Estimates from a network trained on simulations for known or invented materials.

| Crystal | Symmetry | System | Method | Remark | Result |
|---|---|---|---|---|---|
| CdBr2 | Pnma, #62 | cadmium vacancy (V_{Cd}) diffusion, ion charge: 2, path: the easiest | ML-r2SCAN+rVV10 on a learned potential's paths | - | activation barrier for hopping 0.75 eV |
| CdAl2GeN4 | Cmc2_1, #36 | - | ML-r2SCAN+rVV10 | - | Tr(κL)/3 of the isotopically pure material at 300 K (BTE, r2SCAN functional) 53 W m-1 K-1 |
| La2CoO4 | I4/mmm, #139 | - | ML-HSE06 | - | ε∞ 4.69 |
| amorphous Zr9Si25N59H7 (at.%, density 2.639 g/cm³) | - | - | ML-r2SCAN | a learned potential made the glass | dielectric constant κ (static) 9.5 |
| Cd7Cu3Sn7AsRh14 (331) | Fm-3m, #225 | - | ML-r2SCAN+rVV10 | - | work function φ 4.56 eV |
| Na2ZnGeS4 | I-4, #82 | - | ML-r2SCAN | - | compression modulus 37.2 GPa |
| ErMg(100) [Pm-3m] contact to PdS(001) [P4_2/m] | - | - | ML-r2SCAN+rVV10 with HSE06 band edges | this method failed a lab check; 4f levels left out | φBn -0.22 eV |
| La3NdO6 | Ia-3 | - | ML-r2SCAN | - | direction-averaged coefficient of linear thermal expansion (CLTE) at 300 K 7.4 ×10⁻⁶ K⁻¹ |
| Th2Ti2TeC3 (10-1) | C2/c, #15 | - | ML-r2SCAN | - | work function φ 3.09 eV |
| Sr(BF4)2 | C2/m, #12 | - | ML-r2SCAN | - | predicted band-gap energy 7.71 eV |
| amorphous Al0.86Si0.14O1.201N0.246 | - | - | ML-r2SCAN | a learned potential made the glass | formation energy per atom -2.72 eV/atom |
| VSe2/ML MoTe2 | - | - | ML-r2SCAN+rVV10 with HSE06 band edges | this method failed a lab check | φBn 1.18 eV |
| La2YTa3O12 | C2/c, #15 | oxygen vacancy (V_{O}) diffusion, ion charge: -2, path: the easiest | ML-HSE06 on a learned potential's paths | - | activation barrier for hopping 0.67 eV |
| CsRbSc2O4 | P4/nmm, #129 | - | ML-HSE06 | - | predicted band-gap energy 4.84 eV |
| amorphous (SiO2)0.592(Sc2O3)0.268(Y2O3)0.141 | - | - | ML-r2SCAN | a learned potential made the glass | formation energy per atom -3.38 eV/atom |
| In0.125Ga0.875As0.6875P0.3125/InxGa1−xAs (x = 0.125) heterojunction on GaAs(001) | - | - | ML-HSE06 + spin-orbit coupling | this method failed a lab check | CBO (In0.125Ga0.875As − In0.125Ga0.875As0.6875P0.3125) -0.18 eV |
| IrSiS | P21/c | Br on S's site | ML-r2SCAN with HSE06 band edges | further charges may be stable | (+/0) level relative to the valence band maximum 1.61 eV |
| RbCrF4 | P4/mbm, #127 | - | ML-r2SCAN+U | without LO-TO splitting | highest phonon wavenumber at q = 0 (without LO–TO splitting) 634 cm-1 |
| PbGe7O15 | P21 | - | ML-r2SCAN | - | shear modulus μ 38.5 GPa |
| amorphous Na5Sb37Se58 (at.%) | - | - | ML-r2SCAN+rVV10 | a learned potential made the glass | density 5.14 g cm⁻³ |
| Sn8H8BrSO2 | P-1, #2 | - | ML-r2SCAN+rVV10 | - | effective mass of holes 1.04 m₀ |
| OsRu gate electrode on HfO2, with 2 interfacial O atoms per nm² | - | - | ML-r2SCAN | a learned potential made the glass; this method failed a lab check | effective gate work function φm,eff 4.67 eV |
| NiAl(110)/ML WS2 | - | - | ML-r2SCAN+rVV10 | - | work per unit area to rigidly separate the interface 0.58 J/m2 |
| Mg2CdTe3 | Cc, #9 | tellurium-on-cadmium antisite | ML-r2SCAN+rVV10 with HSE06 band edges | further charges may be stable | (+/0) level relative to the valence band maximum 0.75 eV |